Approximate values from a learned model for real and hypothetical materials (not calculations):

With ML-r²SCAN, we obtain for Ca2Ni2Sn (Immm) an Im ε_inter at ħω = 3 eV of 8.5.